Machine-learning estimates, not calculations

ML-estimated HSE06 predicts that an extra Cu atom between lattice sites and Sc occupying one Ga site side by side in wurtzite GaN (remark: shallow levels aren't counted) has a thermodynamic +2/+1 level above the valence band of 0.62 eV.

ML-HSE06 gives Ag on Hf's site next to interstitial Cu in zircon-type HfSiO4 (remark: shallow levels aren't counted) a position of the +2/+1 level above the VBM of 0.34 eV.

estimated HSE06 gives the O_N-Li_i pair in bulk hexagonal BN a binding energy of the +1 complex of 0.29 eV.

ML-predicted r2SCAN predicts that interstitial Te [+6] in ZrO2 (tetragonal) has an activation energy for migration of 3.12 eV.

ML-predicted HSE06 predicts that the nearest-neighbour pair of Be substituting for In and the Si_P substitutional defect in zinc-blende InP (F-43m) has a binding energy of the 0 complex of 0.35 eV.

ML-estimated HSE06 gives Ni at a site normally held by In in the first coordination shell of Zr occupying one In site in bixbyite In2O3 (Ia-3) a neutral-state association energy of 1.8 eV.

ML-predicted HSE06 gives C on Si's site next to interstitial Be in zinc-blende SiGe (an ordered alloy) (remark: shallow levels aren't counted) a ε(+1/0) above the valence band maximum of 0.2 eV.

estimated HSE06 gives substitutional iron on the tungsten sublattice next to a nitrogen atom occupying a sulfur site in tungstenite (WS2) (P63/mmc) an equilibrium binding energy at mid-gap of 0.03 eV.

estimated HSE predicts that a vanadium interstitial paired with a Mn interstitial in silicon (Si) has a complex binding energy for Fermi energy at the valence band edge (isolated defects minus complex) of -0.2 eV.

ML-estimated HSE06 predicts that a single Fe interstitial as a nearest neighbour of a single Cu atom replacing Ga in In0.5Ga0.5As, with In and Ga in alternate (001) planes (the real alloy is mostly random) (remark: shallow levels aren't counted) has a ε(0/-1) above the valence band maximum of 0.25 eV.

ML-predicted HSE06 gives a complex of Br on the O site and N on the O site in rutile SnO2 (remark: shallow levels aren't counted) a transition level for +1/0 relative to the VBM of 1.9 eV.

estimated HSE06 predicts that Sn at a site normally held by La next to one Ta atom in place of a host La atom in hexagonal La2O3 (remark: shallow levels aren't counted) has a ε(+3/+1) − E_V of 3.45 eV.